tetragonal Ag-Cu-La compound AgCu2La4 (I41/a, #88) by ML-HSE06 => predicted band gap 0.00 eV
CaMgSn (Pnma) by ML-r2SCAN (remark: without LO-TO splitting) => highest-frequency Γ mode without LO–TO splitting 256 cm^-1
monoclinic barium lanthanum molybdenum oxide Ba2LaMoO6 (C2/m, #12) by ML-HSE06 => high-frequency dielectric constant 4.58
orthorhombic Sc3Si5ON9 (Pbcm, #57) by ML-r2SCAN => predicted band gap 2.54 eV
monolayer MoSi2N4/Ni(100) by ML-r2SCAN+rVV10 with HSE06 band edges (remark: this method failed a lab check) => electron barrier height 0.01 eV
GeTeSe (C2/c) by ML-r2SCAN => r2SCAN electronic dielectric constant 8.6
hexagonal Mn5Ge3(0001) contact to orthorhombic Ba3GeO(010) by ML-r2SCAN+rVV10 with HSE06 band edges (remark: this method failed a lab check) => electron barrier height 0.59 eV
tetragonal RuO2(110) on tetragonal NbGa3(001) by ML-r2SCAN+rVV10 (remark: this method failed a lab check) => work of separation 2.82 J m-2
cubic YN(100)/tetragonal BiOBr(001) heterojunction by ML-r2SCAN+rVV10 with HSE06 band edges => valence band lineup (YN measured from BiOBr) 3.07 eV
monoclinic potassium tin selenide K2SnSe2 (P21/c, #14), Mg_Sn by an ML model of the study of a defect (r2SCAN+rVV10, against HSE06's band edges, with one trapped carrier's self-interaction removed) (remark: further charges may be stable) => mid-gap defect formation energy in the most favourable chemical-potential limit 0.81 eV
tetragonal copper gallium aluminum sulfide Cu2GaAlS4 (I-42m, #121), at a temperature of 300 K by ML-r2SCAN => lattice thermal conductivity κl in the absence of isotopic disorder 9.2 W m-1 K-1
Co3IrGe3Sb6Te3 (R-3), neutral Te vacancy, Te-rich by ML-r2SCAN => energy of formation 2.95 eV